Surrogate-model predictions

A Mg–P defect pair (MgAl–PO) in sapphire (Al$_{2}$O$_{3}$) was studied in estimated HSE, where its binding energy (positive if they attract) (between neutral defects) equals 2.62 eV. Within estimated HSE, a B–W defect pair (BZr–WZr) in monoclinic ZrO$_{2}$ is found to have a binding energy (positive if they attract) (B_Zr(-1) + W_Zr(+2) → B_Zr–W_Zr(+1)) of 1 eV. A vacancy–Cu defect pair (V$_{\mathrm{Si}}$–Cu$_{\mathrm{i}}$) in zinc-blende Si$_{0.5}$Ge$_{0.5}$ (ordered alloy structure) was studied in ML-HSE, where its binding energy (positive if they attract) (v_Si(-2) + Cu_i(+1) → v_Si–Cu_i(-1)) equals 1.75 eV. A Si–Zr defect pair (SiO–ZrGa) in β-Ga$_{2}$O$_{3}$ (#12) was studied in ML-estimated HSE, where its binding energy (positive if they attract) (Si_O(+4) + Zr_Ga(+1) → Si_O–Zr_Ga(+5)) equals -1.5 eV. An As–Fe defect pair (As$_{\mathrm{Si}}$–Fe$_{\mathrm{i}}$) in Si was studied in surrogate HSE, where its binding energy (positive if they attract) (As_Si(+1) + Fe_i(0) → As_Si–Fe_i(+1)) equals -0.01 eV. Within ML-estimated HSE, a Ni–Ni defect pair (Ni$_{\mathrm{i}}$–Ni$_{\mathrm{i}}$) in 4H-SiC (#186) is found to have a binding energy (positive if they attract) (Ni_i(0) + Ni_i(0) → Ni_i–Ni_i(0)) of 0.59 eV. Within ML-predicted HSE, a Ta–Zn defect pair (TaGe–ZnGe) in α-quartz GeO$_{2}$ (#152) is found to have a binding energy (positive if they attract) (Ta_Ge(+1) + Zn_Ge(+1) → Ta_Ge–Zn_Ge(+2)) of 0.01 eV. Within ML-HSE, a Li–Li defect pair (LiHf–LiHf) in polar orthorhombic HfO$_{2}$ (#29) is found to have a binding energy (positive if they attract) (Fermi level at the conduction band's bottom) of -1.23 eV.